KNaMgO₂ (space group Pnnm) / ML-r²SCAN shifted to the HSE06 gap / n_∞ 1.64
VInHg₂MoO₉ (space group Fm3̄m) / ML-r²SCAN shifted to the HSE06 gap / n_∞ 2.65
ZnInAlTe₄ (space group I4̄) / ML-r²SCAN+rVV10 shifted to the HSE06 gap / n_∞ 2.83
Si₃O₃(PO₄)₂ (space group P3̄c1) / ML-r²SCAN shifted to the HSE06 gap / n_∞ 1.526
KMgYBr6 (space group P-31c) / ML-r²SCAN+rVV10 shifted to the HSE06 gap / n_∞ 1.75
Si14H14FNO3 (space group P-1) / ML-r²SCAN+rVV10 shifted to the HSE06 gap / n_∞ 2.06
Fr₃K₂Na₄Ag₉As₆ (space group Cmce) / ML-r²SCAN+rVV10 shifted to the HSE06 gap / n_∞ 2.97
MgH₂P₂O₆·4H₂O (space group P1̄) / ML-r²SCAN+rVV10 shifted to the HSE06 gap / n_∞ 1.518
Li2LuBiS4 (space group P2/m) / ML-r²SCAN shifted to the HSE06 gap + SOC / n_∞ 2.73
AlZn2GaCu2P2Se10 (space group P1) / ML-r²SCAN+rVV10 shifted to the HSE06 gap / n_∞ 2.75
TmScSiO₅ (space group C2/c) / ML-r²SCAN shifted to the HSE06 gap / n_∞ 1.82
LiTi₂I₆ (space group C2) / ML-r²SCAN+U+rVV10 shifted to the HSE06 gap / n_∞ 2.31
PdAuF₆ (space group P3̄1c) / ML-r²SCAN shifted to the HSE06 gap / n_∞ 2.48
NbTl₃TeO₃F₆ (space group P3̄m1) / ML-r²SCAN+rVV10 shifted to the HSE06 gap / n_∞ 2.01
AgPd₂S₃ (space group P3̄m1) / ML-r²SCAN shifted to the HSE06 gap / n_∞ 4.50
ZrP2S6 (space group Fdd2) / ML-r²SCAN shifted to the HSE06 gap / n_∞ 2.29
GaGeF₅ (space group Immm) / ML-r²SCAN shifted to the HSE06 gap / n_∞ 1.596
CaPtTeO₆ (space group Pbcn) / ML-r²SCAN shifted to the HSE06 gap / n_∞ 2.04
Ra2SiI8 (space group C2/m) / ML-r²SCAN shifted to the HSE06 gap / n_∞ 2.09
InAlCO (space group R-3m) / ML-r²SCAN shifted to the HSE06 gap / n_∞ 2.50
Sr₃ZnW₂O₉ (space group Pmmn) / ML-r²SCAN+U shifted to the HSE06 gap / n_∞ 2.38
Zn₂LuSb(OH)₁₂ (space group P3̄) / ML-r²SCAN+rVV10 shifted to the HSE06 gap / n_∞ 1.68
Nb₃SeFBr₃Cl₃ (space group P3m1) / ML-r²SCAN+rVV10 shifted to the HSE06 gap / n_∞ 2.51
K3Ga3PbS8 (space group R-3m) / ML-r²SCAN+rVV10 shifted to the HSE06 gap / n_∞ 2.40